Machine-learning estimates, not calculations

We ran estimated r2SCAN+rVV10 on cubic LaSe (100) deposited on tetragonal Mo₂N (001) and found that its work of separation per unit area is 1.85 J m-2.
We ran estimated r2SCAN+rVV10 on cubic Ag (111) deposited on cubic AuZn (111) and found that its work of separation per unit area is 2.07 J m-2.
When tetragonal Ta₃B₂ (110) deposited on cubic CaO (100) is calculated with estimated r2SCAN+rVV10 (remark: this method failed a lab check: work of separation), the work of separation per unit area is 1.49 J m-2.
When Pm-3m MgPd(110) on P4/mmm FeNi(001) is calculated with estimated r2SCAN+rVV10, the work of separation per unit area is 2.8 J m-2.
We ran estimated r2SCAN+rVV10 on orthorhombic TiSi (210) deposited on orthorhombic V₂MoO₈ (010) (remark: this method failed a lab check: work of separation) and found that its work of separation per unit area is 2.07 J m-2.
We ran estimated r2SCAN+rVV10 on orthorhombic PbZrO₃ (001) deposited on cubic CaSe (100) and found that its work of separation per unit area is 1.43 J m-2.
We ran estimated r2SCAN+rVV10 on hexagonal K₃As (0001) deposited on tetragonal Ga₂AsP (100) [zincblende (110)] and found that its work of separation per unit area is 0.47 J m-2.
We ran estimated r2SCAN+rVV10 on rhombohedral PtCoO₂ (0001) deposited on rhombohedral YOF (0001) (remark: this method failed a lab check: work of separation) and found that its work of separation per unit area is 1.12 J m-2.
We ran estimated r2SCAN+rVV10 on cubic LaPd₃ (100) deposited on orthorhombic WTe₂ (001) and found that its work of separation per unit area is 1.36 J m-2.
When Pb(001) on Ru-ended RuSi(111) (caesium chloride structure) is calculated with estimated r2SCAN+rVV10 (remark: this method has passed no lab check, and failed one on pairs that react), the interface separation energy is 2.01 J m-2.
We ran estimated r2SCAN+rVV10 on cubic Au (110) deposited on hexagonal ScB₂ (11-20) and found that its work of separation per unit area is 3.07 J m-2.
We ran estimated r2SCAN+rVV10 on cubic YZn (100) deposited on tetragonal Y₂BiO₂ (103) and found that its work of separation per unit area is 1.83 J m-2.